formula & symmetry & functional & imaginary part of the interband dielectric function at 3 eV \\
\hline
cubic YSr3Cr4O12 & Im-3 & ML-r2SCAN+U & 2.0 \\
tetragonal LuZn12 & I4/mmm & ML-r²SCAN & 22 \\